compound & symmetry & theory & result \\
\hline
ZrSi2/InAlP2(001) interface & - & ML-DFT-r2SCAN & energy per unit interface area -0.21 J m-2 \\
tetragonal GeMnNa2S4 & I-4, no. 82 & ML-DFT-HSE06 & estimated band gap 3.40 eV \\